These calculated values have been blurred a little, so none is exact

## rutile GeO2 (space group P42/mnm), nearest-neighbor pair of a H atom at an interstitial site and a vacant O site
approximate HSE06 results
remark: the atom fills the vacancy
ε(+3/+1) measured down from the conduction band edge: 2.11 eV